Surrogate-model predictions

According to ML-predicted HSE06, the Mg–Mg complex (Mg<sub>Mo</sub>–Mg<sub>Mo</sub>) in 2H-MoS<sub>2</sub> (remark: shallow levels aren't counted) has a (-1/-2) level relative to the valence band maximum of 0.68 eV.

At the surrogate HSE06 level, the C–Mn complex (C<sub>O</sub>–Mn<sub>i</sub>) in tetragonal rutile O<sub>2</sub>Sn (remark: shallow levels aren't counted) shows a (+3/+2) level relative to the valence band maximum of 1.85 eV.

According to ML-estimated HSE06, the Fe–O complex (Fe<sub>i</sub>–O<sub>i</sub>) in 4H-CSi (remark: shallow levels aren't counted) has a (+2/+1) level relative to the valence band maximum of 0.55 eV.

According to ML-predicted HSE06, the La–P complex (La<sub>Si</sub>–P<sub>Si</sub>) in sinoite (N<sub>2</sub>OSi<sub>2</sub>) (remark: shallow levels aren't counted) has a (0/-2) level relative to the valence band maximum of 5.22 eV.

At the ML-HSE06 level, the Ca–Sn complex (Ca<sub>W</sub>–Sn<sub>W</sub>) in 2H-Se<sub>2</sub>W (remark: shallow levels aren't counted) shows a (0/-1) level relative to the valence band maximum of 0.46 eV.

At the ML-HSE06 level, the C–P complex (C<sub>O</sub>–P<sub>Ge</sub>) in α-quartz GeO<sub>2</sub> (space group P3<sub>1</sub>21, no. 152) (remark: shallow levels aren't counted) shows a (+1/0) level relative to the valence band maximum of 3.14 eV.

According to ML-predicted HSE06, the P–vacancy complex (P<sub>Ga</sub>–V<sub>Ga</sub>) in monoclinic Ga<sub>2</sub>O<sub>3</sub> (remark: shallow levels aren't counted) has a (0/-1) level relative to the valence band maximum of 1.6 eV.

According to ML-predicted HSE06, Ca on In's site next to interstitial Li in InGaZnO4 (space group P2/m) (an ordered alloy) (remark: shallow levels aren't counted) has a (+1/0) level relative to the valence band maximum of 0.12 eV.